Learned estimates of DFT results (not calculations).

formula; functional; Schottky barrier to the conduction band [eV]
Rh(111)/rhombohedral perovskite-structured LaAlO3(11−20) interface; ML-r2SCAN+rVV10 with HSE06 band edges; 2.03